Surrogate-model predictions

ML-estimated HSE06 predicts that P substituting for Si directly beside a vacant Si site in 3C-SiC has a binding energy of the neutral pair of 1.54 eV.

surrogate HSE06 gives a nearest-neighbor pair of tantalum at an aluminum site and iron at an aluminum site in alpha-Al2O3 [R-3c] a complex binding energy for total charge -2 of 0.91 eV.

ML-predicted HSE06 predicts that the Ta_Ge-H_i pair in rutile GeO2 has a complex binding energy with E_F at the conduction band's bottom of 0.06 eV.

surrogate HSE06 predicts that a Mn_i interstitial beside a carbon interstitial in monoclinic HfO2 has a stabilization energy of the pair in C_i(0) + Mn_i(+1) → C_i–Mn_i(+1) of 1.42 eV.